Estimated by a model fitted to DFT

cubic Cu$_{3}$VS$_{4}$(110) grown on cubic CuCl(110) was studied in surrogate r2SCAN+rVV10, where its work of separation per unit area equals 0.63 J/m2.
Within surrogate r2SCAN+rVV10, CuAu(101) on V-terminated cubic perovskite-type SrVO$_{3}$(001) (remark: this method has passed no lab check, and failed one on pairs that react) is found to have an interface separation energy of 1.16 J/m2.
Within surrogate r2SCAN+rVV10, half-Heusler LiAlGe(110) grown on tetragonal CuInSe$_{2}$(103) is found to have a work of separation per unit area of 1.2 J/m2.
Within surrogate r2SCAN+rVV10, Ce(111) on rock salt-type VN(001) (remark: this method has passed no lab check, and failed one on pairs that react) is found to have an interface separation energy of 2.65 J/m2.
Within surrogate r2SCAN+rVV10, W(110) on Mo-ended MoB2(0001) (rhombohedral MoB2 structure) (remark: this method has passed no lab check, and failed one on pairs that react) is found to have an interface separation energy of 6.25 J/m2.
Within surrogate r2SCAN+rVV10, cubic LaRh$_{2}$(100) grown on orthorhombic Ti$_{9}$Se$_{2}$(010) is found to have a work of separation per unit area of 2.91 J/m2.
D03 Fe$_{3}$Si(110) grown on hexagonal MoN(10$\bar{1}$1) was studied in surrogate r2SCAN+rVV10, where its work of separation per unit area equals 3.61 J/m2.
Within surrogate r2SCAN+rVV10, Pnma NiGe(101) on Pnma Ca3SiO(110) (remark: this method failed a lab check: work of separation) is found to have a work of separation per unit area of 1.8 J/m2.
Within surrogate r2SCAN+rVV10, zinc-blende AlSb(100) grown on tetragonal CdSnAs$_{2}$(100) is found to have a work of separation per unit area of 1.46 J/m2.
Within surrogate r2SCAN+rVV10, cubic LaPt$_{2}$(110) grown on tetragonal Mo$_{2}$B(211) is found to have a work of separation per unit area of 3.43 J/m2.
PuBr3-type DyCl$_{3}$(010) grown on rhombohedral Bi$_{2}$Te$_{2}$S(0001) was studied in surrogate r2SCAN+rVV10, where its work of separation per unit area equals 0.19 J/m2.
rhombohedral Ni$_{3}$Se$_{2}$(01$\bar{1}$2) grown on tetragonal NbAs(101) was studied in surrogate r2SCAN+rVV10, where its work of separation per unit area equals 2.2 J/m2.